| formula | symmetry | theory | G [GPa] |
|---|---|---|---|
| intermetallic TiCu2Zn | #225 | ML-r2SCAN meta-GGA | 56 |